Formula, Symmetry, Theory, Shear modulus [GPa]
Mn2W5B6, "Amm2, orthorhombic", ML-r2SCAN meta-GGA, 197